| Formula | Space group | Functional | Threshold energy for direct absorption of 1 per micrometer [eV] |
|---|---|---|---|
| FrSe4Tl2V | I-42m | ML-r2SCAN+rVV10 shifted to the HSE06 gap | 2.37 |
| La2MnO2S2 | P-4m2 | ML-r2SCAN shifted to the HSE06 gap | 3.62 |
| C4H10Zn2I2N2 | C2/c | ML-r2SCAN+rVV10 shifted to the HSE06 gap | 4.81 |
| CrLa2N4 | Pnma | ML-r2SCAN shifted to the HSE06 gap | 2.63 |
| Cs2FrK3Br6 | C2/m | ML-r2SCAN+rVV10 shifted to the HSE06 gap | 5.46 |
| BO2TeY | Cmc21 | ML-r2SCAN shifted to the HSE06 gap | 2.95 |
| Bi4La4S3Se9 | P21/m | ML-r2SCAN+rVV10 shifted to the HSE06 gap | 1.82 |
| Cl5CsLiY | C2/c | ML-r2SCAN+rVV10 shifted to the HSE06 gap | 6.40 |
| Sb2Se5Zn2 | P-3m1 | ML-r2SCAN+rVV10 shifted to the HSE06 gap | 1.27 |
| Al22CsNaO34 | Ama2 | ML-r2SCAN shifted to the HSE06 gap | 6.77 |
| NaGaSb4 | Pnma | ML-r2SCAN+rVV10 shifted to the HSE06 gap | 0.98 |
| ThTeF2 | P4/nmm | ML-r2SCAN+rVV10 shifted to the HSE06 gap | 1.75 |
| F4RbSc | Cmmm | ML-r2SCAN shifted to the HSE06 gap | 8.91 |
| GaNi2SbTi2 | I-42d | ML-r2SCAN shifted to the HSE06 gap | 1.04 |
| GaGeMoWO9 | P42nm | ML-r2SCAN+U shifted to the HSE06 gap | 2.58 |
| In3Ga5HfTe14 | P321 | ML-r2SCAN shifted to the HSE06 gap | 1.44 |
| AgHg4I5 | Immm | ML-r2SCAN+rVV10 shifted to the HSE06 gap | 2.28 |
| Ba6Gd2O18W3 | R-3m | ML-r2SCAN shifted to the HSE06 gap | 4.34 |
| Fr3PdF5 | P4/mbm | ML-r2SCAN shifted to the HSE06 gap | 4.91 |
| Mg5O14Te3 | P21/c | ML-r2SCAN shifted to the HSE06 gap | 4.33 |
| C16H16N2O5Zn | P-1 | ML-r2SCAN+rVV10 shifted to the HSE06 gap | 4.23 |
| BaGeI2Sr2 | C2/m | ML-r2SCAN+rVV10 shifted to the HSE06 gap | 0.87 |
| CoK3O6Rb2 | C2/m | ML-r2SCAN shifted to the HSE06 gap | 1.63 |
| C10H7Rh3S2 | P21/m | ML-r2SCAN+rVV10 shifted to the HSE06 gap | 1.54 |